ML estimates for known or invented materials:

formula	theory	remark	separation work [J m⁻²]
FeI2 (2L)	ML-r2SCAN+rVV10	this method failed a lab check	0.216
MnTe2 (2L)	ML-r2SCAN+rVV10	this method failed a lab check	0.384
PtI2 (2L)	ML-r2SCAN+rVV10	this method failed a lab check	0.313
AsOI (2L)	ML-r2SCAN+rVV10	this method failed a lab check	0.243
bilayer AcTe2Se	ML-r2SCAN+rVV10	this method failed a lab check	0.361
Sr2CuO2Br2 (2L)	ML-r2SCAN+rVV10	this method failed a lab check	0.297
Mo2S3 (2L)	ML-r2SCAN+rVV10	this method failed a lab check	0.379
bilayer LaOI	ML-r2SCAN+rVV10	this method failed a lab check	0.257